To the reader: each result here is what a machine-learned model estimates the named functional would give, not a calculation or measurement. Some random noise has been added.

Using ML-r2SCAN, we find that the dopant segregation energy (best interface site relative to the semiconductor interior, negative if the interface is preferred) for ScPt on Si(111) with one Ga atom in place of a host Si atom at the interface (remark: an idealized interface) is -0.50 eV.
The entry for substitutional Ge on the Si site at the junction of NbNi3 and Si(111) (remark: an idealized interface) records the ML-r2SCAN best-site segregation energy (interface minus semiconductor interior) as about -0.1 eV.
The ML-r2SCAN functional places the segregation energy per dopant atom for the amorphous Si0.9Ge0.1O2/Si(001) heterointerface hosting the S-on-Si substitution (remark: an idealized interface; a learned potential made the glass) at -3.2 eV.
The energy of segregation (dopant at the optimal interface site minus dopant in the semiconductor) for one Au atom in an interstitial position at the interface between PdSn3 and Si(110) (remark: an idealized interface), according to ML-r2SCAN, is -2.52 eV.
The ML-r2SCAN result for the interfacial dopant segregation energy of the Se_Si substitutional defect in the interfacial region of Ni2Ga3/Si(110) (remark: an idealized interface) is about -2.4 eV.
